crystal; symmetry; system; method; remark; formation energy with Fermi level at valence band top (charge -1) [eV]
In2Ag2TeSe3; #5; Cl_Te, in the growth environment that most promotes this defect; ML-r²SCAN+rVV10 with HSE06 band edges; further charges may be stable; 2.46
Si3P4; #215; Sb_Si, in the growth environment that most promotes this defect; ML-r²SCAN with HSE06 band edges; further charges may be stable; 2.77
BaGa4O7; Pmn21; Si on Ga's site, in the growth that favours it most; ML-r²SCAN with HSE06 band edges; further charges may be stable; 6.13
Ga3AgAs2Se2; #115; Si_Ga, in the growth environment that most promotes this defect; ML-r²SCAN with HSE06 band edges; further charges may be stable; 2.67
Sr2RhTaO6; I4/m; V on Rh's site, in the growth that favours it most; ML-r²SCAN with HSE06 band edges; further charges may be stable; 4.05
BaGaAlTe4; P4/nbm; Si on Ga's site, in the growth that favours it most; ML-r²SCAN+rVV10 with HSE06 band edges; further charges may be stable; 2.69
wadeite (ZrK2Si3O9); -; vanadium-for-Zr substitution, in the growth environment that most promotes this defect; ML-r²SCAN with HSE06 band edges; further charges may be stable; 4.27
InSiSe3; C2/m; Cl on Se's site, in the growth that favours it most; ML-r²SCAN+rVV10 with HSE06 band edges; further charges may be stable; 2.24
GeS2; #14; In_Ge, in the growth environment that most promotes this defect; ML-r²SCAN+rVV10 with HSE06 band edges; further charges may be stable; 2.64
BeHgS2; #33; Al_Be, in the growth environment that most promotes this defect; ML-r²SCAN with HSE06 band edges; further charges may be stable; 4.01
SnB4O7; #31; Ga_Sn, in the growth environment that most promotes this defect; ML-r²SCAN with HSE06 band edges; further charges may be stable; 3.84
Sc2O2S; #194; H_i, in the growth environment that most promotes this defect; ML-r²SCAN with HSE06 band edges; further charges may be stable; 4.13
InSb; #216; B_Sb, in the growth environment that most promotes this defect; ML-r²SCAN+rVV10 with HSE06 band edges; further charges may be stable; 3.19
Al2GaAs3; #9; Mg_Ga, in the growth environment that most promotes this defect; ML-r²SCAN with HSE06 band edges; further charges may be stable; 1.32
GaAl3N4; Pm; C on N's site, in the growth that favours it most; ML-r²SCAN with HSE06 band edges; further charges may be stable; 5.13
HfOS; #198; Al_Hf, in the growth environment that most promotes this defect; ML-r²SCAN with HSE06 band edges; further charges may be stable; 3.83
SnAu2BaS4; #20; Fe_Sn, in the growth environment that most promotes this defect; ML-r²SCAN+rVV10 with HSE06 band edges; further charges may be stable; 1.08
Sn2CdBeAs4; #82; vanadium-for-Sn substitution, in the growth environment that most promotes this defect; ML-r²SCAN+rVV10 with HSE06 band edges; further charges may be stable; 1.79
Tb2S3; Pnma; N on S's site, in the growth that favours it most; ML-r²SCAN with HSE06 band edges; further charges may be stable; 2.84
Bi2PaYSb2O12; #2; V_Bi, in the growth environment that most promotes this defect; ML-r²SCAN with HSE06 band edges; further charges may be stable; 6.34
MnGeS3; #14; In_Mn, in the growth environment that most promotes this defect; ML-r²SCAN+rVV10 with HSE06 band edges; further charges may be stable; 2.83
BaSi2-type BaGe2; -; As_Ge, in the growth environment that most promotes this defect; ML-r²SCAN with HSE06 band edges; further charges may be stable; 1.63
BaSi6ON8; #44; Sn_O, in the growth environment that most promotes this defect; ML-r²SCAN with HSE06 band edges; further charges may be stable; 7.90
FeAs2; #58; P_As, in the growth environment that most promotes this defect; ML-r²SCAN with HSE06 band edges; further charges may be stable; 1.45